Zn$_x$Cd$_{1-x}$Se (x = 0.1875)/GaAs$_{1-x}$Sb$_x$ (x = 0.6875) heterostructure (substrate: ZnTe(001)); ML-HSE06 with spin–orbit coupling (remark: this method failed a lab check); conduction-band offset (GaAs$_{0.3125}$Sb$_{0.6875}$ minus Zn$_{0.1875}$Cd$_{0.8125}$Se) 0.3 eV
Cu(111) bonded to MoSi$_2$(001); ML-r2SCAN+rVV10 (remark: this method failed a lab check); interfacial cleavage energy 3.3 J/m^2
fcc Pd, dilute In dopant; ML-DFT-r2SCAN; solution enthalpy referenced to the pure solute element -2.0 eV
CaMg$_2$N$_2$(0001) (P-3m1)/Ta$_2$B(001) (I4/mcm); ML-r2SCAN+rVV10 (remark: this method failed a lab check); work of separation (WoS) 2.2 J/m^2
Al-Si-Ca-Ti-O glass (cation ratio Al:Si:Ca:Ti = 53:31:10:6); ML-r2SCAN+rVV10 (remark: a learned potential made the glass); formation energy per atom (E$_{form}$) -3.1 eV/atom
orthorhombic Zn$_2$Au$_4$Y$_3$ in Amm2, (0 0 1)-oriented surface; ML-DFT-r2SCAN; surface energy 1.2 J/m^2
SrZr$_x$Ti$_{1-x}$O$_3$ (x = 0.25)/PbTiO$_3$ heterostructure (substrate: SrTiO$_3$(001)); an ML model of a dielectric-dependent hybrid with spin–orbit coupling (remark: this method failed a lab check); conduction-band offset (PbTiO$_3$ minus SrZr$_{0.25}$Ti$_{0.75}$O$_3$) -0.1 eV
monoclinic C$_7$H$_{10}$N$_6$O$_8$ in C2/c, (1 1 0)-oriented surface; ML-r2SCAN+rVV10; surface energy 0.2 J/m^2
MgSiB2 in P42/mmc, (111) surface; ML-DFT-r2SCAN; surface energy 1.2 J/m^2
Hg$_{0.5625}$Zn$_{0.4375}$S$_{0.5}$Se$_{0.5}$/Ge heterostructure (substrate: Hg$_{0.5625}$Zn$_{0.4375}$S$_{0.5}$Se$_{0.5}$(110)); ML-HSE06 with spin–orbit coupling (remark: this method failed a lab check); conduction-band offset (Ge minus Hg$_{0.5625}$Zn$_{0.4375}$S$_{0.5}$Se$_{0.5}$) 0.4 eV
Si$_{30.7}$Zr$_{3.8}$O$_{58.3}$N$_{7.2}$ glass; ML-r2SCAN with HSE06's shift (remark: a learned potential made the glass; this method failed a lab check); estimated Tauc bandgap E$_g$ 5.1 eV
Ge-Sb glass (37 at.% Sb, balance Ge); ML-r2SCAN with HSE06's shift (remark: a learned potential made the glass; this method failed a lab check); estimated Tauc bandgap E$_g$ 0.3 eV
Si$_{27}$Ba$_{6.8}$La$_{4.2}$O$_{52.1}$N$_{9.9}$ glass; ML-DFT-r2SCAN (remark: a learned potential made the glass); static relative permittivity ε$_r$ 9
monoclinic SrAs$_2$TeO$_6$ in P2$_1$/c; ML-DFT-r2SCAN; hole mass 4 mₑ
ErFeO3 in Pnma; ML-r2SCAN+U, with HSE06's ε∞; ε(0) 24
hexagonal NbOsK$_2$O$_6$ in P-62m; ML-r2SCAN+rVV10; estimated VBM–CBM gap 0.5 eV
Ba$_2$ZnN$_2$(110) (I4/mmm)/HoHg(110) (Pm-3m); ML-r2SCAN+rVV10 (remark: this method failed a lab check); work of separation (WoS) 1.7 J/m^2
tetragonal La$_5$Si$_2$Al in I4/mcm; ML-DFT-r2SCAN; Drude plasma energy ħΩ_p 1.9 eV
In$_2$O$_3$(110) (Ia-3)/BaGeF$_6$(01-12) (R-3m); ML-r2SCAN+rVV10 (remark: this method failed a lab check); work of separation (WoS) 0.8 J/m^2
rhombohedral Co$_6$W$_6$Si in R-3m, neutral vacancy on the silicon sublattice, in the silicon-rich limit; ML-DFT-r2SCAN; E$_{form}$ 3.5 eV
Cs3MgTiNbMo4O19 in P1; ML-DFT-r2SCAN; estimated VBM–CBM gap 3.7 eV
Re(0001) bonded to β-gallia-structured Ga$_2$O$_3$(100); ML-r2SCAN+rVV10 with HSE06 band edges; n-type Schottky barrier 0.5 eV
orthorhombic Zn$_2$AuMg in Cmcm, interchange of one Au atom and one Mg atom, charge: 0; ML-DFT-r2SCAN; energy required to interchange two atoms on nearby lattice sites 0.9 eV
triclinic NiCs$_2$Ge$_4$O$_{12}$ in P-1; ML-DFT-r2SCAN; electron effective mass m* 12 mₑ
F-43m InP(111)B on P-421m BaSe3(100); ML-r2SCAN+rVV10 with HSE06 band edges; valence-band offset (InP minus BaSe$_3$) 0.2 eV
Ni(001) on BaO-ended BaZrO3(001) (cubic perovskite structure); ML-r2SCAN+rVV10 with HSE06 band edges; n-type Schottky barrier 1.6 eV
RuAl(110) bonded to YB$_6$(111); ML-r2SCAN+rVV10 (remark: this method failed a lab check); interfacial cleavage energy 2.9 J/m^2
tetragonal In$_3$Ag$_2$Mg in P-4m2; ML-DFT-r2SCAN; Drude plasma energy ħΩ_p 7.4 eV
Se-Si-Sb glass (30 at.% Si and 15 at.% Sb, balance Se); ML-r2SCAN+D3 (remark: a learned potential made the glass); estimated electronic gap not counting tail states 1.9 eV
SnGe2Si in I-42d, temperature: 300; ML-DFT-r2SCAN; direction-averaged phonon thermal conductivity of the isotopically pure crystal at 300 K from the Boltzmann transport equation with r2SCAN 35 W/mK
Ca2SnGeS4 in P31; ML-DFT-r2SCAN (remark: without LO-TO splitting); highest-frequency Γ mode without LO–TO splitting 318 1/cm
PtAgAu2 in P-3m1, (0001) surface; ML-DFT-r2SCAN; work function φ 5.1 eV